ML-r2SCAN+rVV10 gives KMgBr3 (P-31m) a hole mass (along c) of 2.97 m_e.

ML-r2SCAN+rVV10 gives RbKO (Fddd) a hole mass (along c) of 3.8 m_e.

ML-r2SCAN meta-GGA predicts that YP5O14 (C2/c) has a hole mass (along c) of 6.4 m_e.

ML-r2SCAN meta-GGA predicts that CaAl2O(BO3)2 (R-3c) has a hole mass (along c) of 9.1 m_e.

ML-r2SCAN meta-GGA gives LaYTi2H2O8 (P-1) a hole mass (along c) of 5.1 m_e.

ML-r2SCAN+rVV10 gives Sn(AsCN)2 (C2/c) a hole mass (along c) of 0.61 m_e.

ML-r2SCAN meta-GGA predicts that Sr6MnN5 (P6_3/mcm) has a hole mass (along c) of 14.8 m_e.

ML-r2SCAN meta-GGA predicts that Ba2Ga3Te6Se16F5 (P4/mbm) has a hole mass (along c) of 1.81 m_e.

ML-r2SCAN meta-GGA predicts that Cd2SbBP4 (I-4) has a hole mass (along c) of 0.41 m_e.

ML-r2SCAN+rVV10 predicts that FrPbAs (R3m) has a hole mass (along c) of 0.42 m_e.

ML-r2SCAN+U predicts that CaMn4Si5O15 (Cmm2) has a hole mass (along c) of 9.1 m_e.

ML-r2SCAN meta-GGA gives SrTaSbO6 (P-31c) a hole mass (along c) of 5.0 m_e.

ML-r2SCAN+rVV10 predicts that Be2TeSe (P-6) has a hole mass (along c) of 1.03 m_e.

ML-r2SCAN meta-GGA predicts that YbAgPbF6 (P4_2nm) has a hole mass (along c) of 11.5 m_e.

ML-r2SCAN meta-GGA gives HgF2 (P-3m1) a hole mass (along c) of 3.1 m_e.

ML-r2SCAN+rVV10 gives La3InO6 (Cmc2_1) a hole mass (along c) of 2.95 m_e.

ML-r2SCAN meta-GGA gives Er2SiO4Te (Pbcm) a hole mass (along c) of 4.4 m_e.

ML-r2SCAN meta-GGA predicts that CaAl2O4 (P6122) has a hole mass (along c) of 1.89 m_e.

ML-r2SCAN+rVV10 gives Cs2PtSSe (Imm2) a hole mass (along c) of 2.14 m_e.

ML-r2SCAN+rVV10 gives CsNaMg2As2 (P4mm) a hole mass (along c) of 6.5 m_e.

ML-r2SCAN+rVV10 gives Nd2TeSe2 (P-3m1) a hole mass (along c) of 0.34 m_e.

ML-r2SCAN meta-GGA predicts that orthorhombic metaboric acid (H3B3O6) has a hole mass (along c) of 8.2 m_e.

ML-r2SCAN+rVV10 gives PbB2O4 (R-3) a hole mass (along c) of 2.31 m_e.

ML-r2SCAN+rVV10 gives C8S6N9 (C2/c) a hole mass (along c) of 5.8 m_e.

ML-r2SCAN meta-GGA gives K2BaAs4O12 (P4/nbm) a hole mass (along c) of 3.5 m_e.

ML-r2SCAN+U+rVV10 gives In3VBr7 (P4/mbm) a hole mass (along c) of 2.79 m_e.

ML-r2SCAN meta-GGA gives LaMg2AlTe3O14 (P3m1) a hole mass (along c) of 5.2 m_e.

ML-r2SCAN meta-GGA predicts that C2H4CuN8O2 (P-1) has a hole mass (along c) of 4.3 m_e.

ML-r2SCAN meta-GGA predicts that Ag2Si2O5 (Ccc2) has a hole mass (along c) of 5.8 m_e.

ML-r2SCAN meta-GGA predicts that RbLiWO4 (Cc) has a hole mass (along c) of 8.0 m_e.

ML-r2SCAN+rVV10 gives ScGa2BiO6 (Cmc2_1) a hole mass (along c) of 2.74 m_e.

ML-r2SCAN meta-GGA predicts that MgAl2Se4 (I-4) has a hole mass (along c) of 2.48 m_e.